# Neural-network predictions for materials that may not exist (not calculations)

With ML-r²SCAN, we obtain for YTi$_3$In$_6$IrRh$_5$ (space group R-3m, rhombohedral) a Drude plasma frequency of 2.66 eV.
Calculations on titanium nitride (001) in contact with scheelite-structured lead tungstate (001) with ML-r2SCAN+rVV10 with HSE06 band edges yield an n-type Schottky barrier of 0.64 eV.
Calculations on amorphous Ge42Sn34Ga24 oxide with ML-r2SCAN+rVV10 (remark: a learned potential made the glass) yield an E of 93 GPa.
Calculations on Er$_{Cd}$ in Ag$_2$CdGeSe$_4$ (space group I-42m, tetragonal) with ML-HSE06 (remark: further charges may be stable; 4f levels left out) yield a (+/0) charge transition level above the VBM of 0.83 eV.
Calculations on La$_3$Bi$_5$O$_8$I$_8$ (space group P4mm, tetragonal) with ML-r²SCAN yield a K$_0$ of 28.1 GPa.
Calculations on the (001) facet of Nd$_2$Zr$_2$ZnGaNi$_4$ (space group C2/m, monoclinic) with ML-r²SCAN yield a surface energy γ of 1.34 J/m2.
With ML-r²SCAN, we obtain for glassy Ni-N (37 at.% N, balance Ni) (remark: a learned potential made the glass; the modulus is about 15% above a fully relaxed glass's) an E of 107 GPa.
Calculations on glassy strontium zirconium oxide (Zr/(Sr+Zr) = 0.39) with ML-r²SCAN (remark: a learned potential made the glass) yield a static dielectric constant of 15.9.
Calculations on the (100) facet of silver aluminum disulfide (space group Pna2$_1$, orthorhombic) with ML-r²SCAN yield a surface energy γ of 0.52 J/m2.
Calculations on the (0001) facet of CoPt$_3$ (space group P6$_3$/mmc, hexagonal) with ML-RPBE yield a ΔE$_{ads}$(CH$_3$) at the RPBE level of 0.84 eV.
Calculations on the (110) facet of Sb$_2$(SeO$_3$)$_2$(SeO$_4$) (space group C2/c, monoclinic) with ML-r2SCAN+rVV10 yield a surface energy γ of 0.32 J/m2.
With ML-r2SCAN+rVV10 with HSE06 band edges, we obtain for cubic tin telluride (100)/rhombohedral Sr$_3$P$_2$O$_8$(0001) a VBO (SnTe − Sr$_3$P$_2$O$_8$) of 2.40 eV.
Calculations on Pr(SeO3)F (space group P21/c) with ML-r²SCAN (remark: without LO-TO splitting) yield an ω$_{max}$(Γ) of 813 cm-1.
Calculations on TeB (space group Pnma, orthorhombic) with ML-r²SCAN yield a mean linear CTE at 300 K of 10.2 ppm/°C.
Calculations on BaSr$_2$SnO$_5$ (space group Immm, orthorhombic) with ML-r²SCAN yield a m$_h$* of 2.32 m_e.
Calculations on titanium(0001)/ML antimonene with ML-r2SCAN+rVV10 with HSE06 band edges (remark: this method failed a lab check) yield an n-type Schottky barrier of 0.84 eV.
Calculations on the orthorhombic nickel germanide (011)/monoclinic XeF$_3$(10-1) interface with ML-r2SCAN+rVV10 (remark: this method failed a lab check) yield an ideal work of separation of 2.53 J/m2.
Calculations on the (11-20) facet of NaZr$_3$N$_4$ (space group P-6m2, hexagonal) with ML-PBEsol yield a WF of 2.91 eV.
Calculations on an AuPb$_2$ contact to β-Ga$_2$O$_3$(100) with ML-r2SCAN with HSE06 band edges (remark: this method failed a lab check) yield an n-type Schottky barrier of 0.35 eV.
With ML-r2SCAN+rVV10 with HSE06 band edges, we obtain for monoclinic HZO(001) [ferroelectric hafnia (100)]/cubic sodium bromide (110) a VBO (HfZrO$_4$ − NaBr) of -0.77 eV.
Calculations on a-SiO$_2$/(Tb,Pb)O$_x$/a-HfO$_2$ (Tb:Pb = 75:25 in the interlayer) with ML-r²SCAN (remark: a learned potential made the glass; this method failed a lab check; the HfO2 is largely crystalline) yield a ΔV$_{th}$ of -0.566 V.
With ML-r2SCAN+rVV10 with HSE06 band edges, we obtain for platinum(110)/ML MoSi$_2$N$_4$ (remark: this method failed a lab check) an n-type Schottky barrier of 0.45 eV.
Calculations on Sr$_2$Pt$_4$In$_3$As (space group P-4m2, tetragonal) with ML-r²SCAN yield a Drude plasma frequency of 3.86 eV.
With ML-r2SCAN with HSE06 band edges, we obtain for ErPt2 on β-Ga2O3(100) (remark: this method failed a lab check; 4f levels left out) an n-type Schottky barrier of 0.24 eV.